These calculated values have been blurred a little, so none is exact.

The table lists the approximate DFT (r2SCAN) lowest energy found at a separation of 4.36 Å relative to the nearest-neighbor pair (charge state -4) for the C$_{O}$–Ca$_{Hf}$ center in monoclinic HfO$_2$ as -1.0 eV.
The lowest energy found at a separation of 3.76 Å relative to the nearest-neighbor pair (charge state 0) obtained with approximate DFT (r2SCAN) for the F$_{O}$–N$_{O}$ center in argutite (GeO$_2$) is about 0.20 eV.
The value we adopt for the approximate DFT (r2SCAN) lowest energy found at a separation of 3.96 Å relative to the nearest-neighbor pair (charge state 0) of Ca on Zr's site next to a vacancy of O in monoclinic ZrO2 (P21/c) is 0.47 eV.
Note that the approximate DFT (r2SCAN) lowest energy found at a separation of 4.49 Å relative to the nearest-neighbor pair (charge state -3) for the C$_{O}$–In$_{Hf}$ center in baddeleyite-type HfO$_2$ is about 0.4 eV.
Using approximate DFT (r2SCAN), we find that the lowest energy found at a separation of 4.52 Å relative to the nearest-neighbor pair (charge state +2) for the S$_{Si}$–Sn$_{Si}$ center in Si-I is 0.4 eV.
The approximate DFT (r2SCAN) lowest energy found at a separation of 4.57 Å relative to the nearest-neighbor pair (charge state +3) for In on Zn's site next to a vacancy of O in wurtzite ZnO (P63mc) is about -0.31 eV.
In the approximate DFT (r2SCAN) description of the Al$_{Ga}$–Be$_{Ga}$ center in wurtzite GaN, the lowest energy found at a separation of 4.5 Å relative to the nearest-neighbor pair (charge state -1) is -0.21 eV.
Within approximate DFT (r2SCAN), the lowest energy found at a separation of 3.85 Å relative to the nearest-neighbor pair (charge state +1) for the B$_{Si}$–S$_{Si}$ center in diamond cubic Si (Fd-3m) comes to -0.1 eV.
Within the approximate DFT (r2SCAN) approximation, the lowest energy found at a separation of 3.84 Å relative to the nearest-neighbor pair (charge state -2) for the C$_{O}$–Ti$_{Hf}$ center in monoclinic HfO$_2$ takes the value about 0.55 eV.
For the lowest energy found at a separation of 4.23 Å relative to the nearest-neighbor pair (charge state -2) for the Al$_{Zr}$–N$_{O}$ center in ordered Hf$_{0.5}$Zr$_{0.5}$O$_2$ (Pc, an ordered alloy), the approximate DFT (r2SCAN) value is about 0.0 eV.
The lowest energy found at a separation of 4.47 Å relative to the nearest-neighbor pair (charge state +2) for the Ge$_{Ga}$–Hf$_{Ga}$ center in monoclinic Ga$_2$O$_3$, according to approximate DFT (r2SCAN), is about -0.2 eV.
Approximate DFT (r2SCAN) puts the lowest energy found at a separation of 4.49 Å relative to the nearest-neighbor pair (charge state -4) for the C$_{O}$–Ca$_{Hf}$ center in baddeleyite-type HfO$_2$ at -0.50 eV.
The value we adopt for the approximate DFT (r2SCAN) lowest energy found at a separation of 3.85 Å relative to the nearest-neighbor pair (charge state -2) of the Al$_{Si}$–Ga$_{Si}$ center in diamond cubic Si (Fd-3m) is about -0.41 eV.
In this work, the lowest energy found at a separation of 4.52 Å relative to the nearest-neighbor pair (charge state 0) for the Ga$_{Si}$–Sb$_{Si}$ center in diamond cubic Si (Fd-3m) at the approximate DFT (r2SCAN) level is about 0.3 eV.
